Values estimated by a neural network for known or invented materials:

Q: What does ML-r2SCAN give for Na3PaNb2O9 (P-3m1, No. 164)?
A: The predicted min. direct gap is 3.07 eV.

Task: estimate the ML-HSE06 result for RbBiS2 (C2/c, No. 15).
Answer: predicted min. direct gap 2.44 eV

Task: estimate the ML-PBE0 result for Ca2LaMg2Ge2O8(VO4) (I41/acd).
Answer: predicted min. direct gap 5.51 eV

Task: estimate the ML-r2SCAN result for RbCa2SiO4F (I4/mcm).
Answer: predicted min. direct gap 5.93 eV

Task: estimate the ML-HSE06 result for BaCaGeS4 (P21/m, No. 11).
Answer: predicted min. direct gap 3.47 eV

Task: estimate the ML-r²SCAN+rVV10 result for In6TeO12 (R-3, No. 148).
Answer: predicted min. direct gap 1.84 eV

Q: What does ML-HSE06 give for NaGeAs (P63mc, No. 186)?
A: The predicted min. direct gap is 1.27 eV.

Q: What does ML-HSE06 give for Sr2CaAsN (Imma, No. 74)?
A: The predicted min. direct gap is 1.19 eV.

Q: What does ML-r2SCAN give for AgAuGe2Cl6 (P1)?
A: The predicted min. direct gap is 3.36 eV.

Q: What does ML-HSE06 give for Ti2Mn2AgSnO8 (I4/mmm, No. 139)?
A: The predicted min. direct gap is 2.34 eV.

Q: What does ML-HSE06 give for K2SiAs2 (Ibam)?
A: The predicted min. direct gap is 2.02 eV.

Q: What does ML-HSE06 give for Mg4As2S6ICl (P-1, No. 2)?
A: The predicted min. direct gap is 3.13 eV.